Values estimated by a neural network for known or invented materials:

Within ML-r²SCAN+rVV10, glassy Zr21.7Bi13.9O64.3 (remark: a learned potential made the glass) is found to have an energy of formation ΔEf of -2.83 eV/atom.